Rough figures, taken from calculations and perturbed at random

{"compound": "monoclinic HfO2", "space_group": "P21/c", "system": "Sr on the Hf sublattice and substitutional Sc on the Hf site side by side", "method": "approximate HSE06", "binding energy with the Fermi level at mid-gap [eV]": -0.32}
{"compound": "baddeleyite (ZrO2)", "system": "C on O's site next to Ti on Zr's site", "method": "approximate HSE06", "binding energy (positive if they attract) (between neutral defects) [eV]": 1.05}